Machine-learning estimates, not calculations

Calculations on diffusion of nitrogen-site carbon via nitrogen vacancies in orthorhombic Si2N2O (space group No. 36) (2+ charge state) with ML-r2SCAN meta-GGA yield a migration barrier of 3.91 eV.
Calculations on interstitial tin diffusion in ordered zinc-blende InGaAs2 (space group No. 115) (neutral charge state) with estimated r2SCAN meta-GGA yield a migration barrier of 0.58 eV.
Calculations on sulfur replacing oxygen adjacent to phosphorus replacing oxygen in bixbyite Sc2O3 with surrogate HSE06 hybrid DFT (remark: shallow levels aren't counted) yield a transition level above valence band (+5/+3) of 2.08 eV.
With estimated HSE06 hybrid DFT, we obtain for P on Hf's site next to Y on Si's site in HfSiO4 (space group I41/amd) (remark: shallow levels aren't counted) a transition level above valence band (+1/0) of 0.97 eV.
Calculations on an oxygen self-interstitial adjacent to beryllium replacing silicon in alpha-quartz SiO2 (space group No. 154) with ML-HSE06 hybrid DFT yield a binding energy (positive if they attract) (Be_Si(0) + O_i(0) → Be_Si–O_i(0)) of 2.77 eV.
With ML-estimated HSE06 hybrid DFT, we obtain for a hydrogen interstitial defect adjacent to a carbon interstitial defect in C-type Y2O3 a binding energy (positive if they attract) (C_i(+4) + H_i(+1) → C_i–H_i(+5)) of -1.12 eV.
With ML-estimated HSE06 hybrid DFT, we obtain for Sn on Hf's site next to Sr on Hf's site in HfO2 (space group Pca21) (remark: shallow levels aren't counted) a transition level above valence band (+1/0) of 0.66 eV.
With estimated HSE06 hybrid DFT, we obtain for a vanadium interstitial defect adjacent to scandium replacing zirconium in monoclinic ZrO2 (remark: shallow levels aren't counted) a transition level above valence band (+1/0) of 3.46 eV.
With ML-estimated HSE06 hybrid DFT, we obtain for a lanthanum vacancy adjacent to tin replacing aluminum in rhombohedral LaAlO3 (space group No. 167) (remark: shallow levels aren't counted) a transition level above valence band (0/-1) of 0.58 eV.
Calculations on lanthanum replacing gallium adjacent to barium replacing gallium in monoclinic Ga2O3 with ML-estimated HSE06 hybrid DFT (remark: shallow levels aren't counted) yield a transition level above valence band (+1/0) of 1.06 eV.
With surrogate r2SCAN meta-GGA, we obtain for As migration by the interstitial mechanism in SiC (space group P63mc) (4H, charge -1) a migration barrier of 1.69 eV.
With ML-HSE06 hybrid DFT, we obtain for a chlorine interstitial defect adjacent to zirconium replacing lanthanum in A-La2O3 a binding energy (positive if they attract) (Zr_La(+1) + Cl_i(+1) → Zr_La–Cl_i(+2)) of 0.44 eV.